## Ti4U3Rb6GeO22 [P-1]
ML-r2SCAN shifted to the HSE06 gap + SOC results
estimated blueshift of the absorption onset from the bandgap: 0.23 eV